Surrogate-model predictions

We ran ML-estimated HSE06 on a defect pair of boron incorporated on the hafnium sublattice and lanthanum incorporated on the hafnium sublattice in monoclinic HfO2 (remark: shallow levels aren't counted) and found that its transition level above valence band (-1/-2) is 1.59 eV.
We ran ML-HSE06 on a defect pair of chlorine incorporated on the nitrogen sublattice and nickel at an interstitial site in AlN (remark: shallow levels aren't counted) and found that its transition level above valence band (+2/+1) is 4.05 eV.
We ran surrogate HSE06 on a defect pair of a vacancy on the gallium sublattice and beryllium at an interstitial site in GaN (remark: shallow levels aren't counted) and found that its transition level above valence band (+1/0) is 0.61 eV.
We ran ML-HSE06 on Be on Hf's site next to W on Zr's site in HfZrO4 (Pc) (an ordered alloy) (remark: shallow levels aren't counted) and found that its transition level above valence band (+3/+2) is 0.6 eV.